Approximate values from a learned model (not calculations):

Crystal; Functional; Remark; Modulus of elasticity in tension [GPa]
non-crystalline Si0.28C0.16N0.38H0.18 (2.212 g/cm3); ML-r2SCAN+rVV10; a learned potential made the glass; 135
non-crystalline TeO2-B2O3-ZrO2-ZnO (molar ratio 45.6:17:31.6:5.8); ML-r2SCAN+rVV10; a learned potential made the glass; 59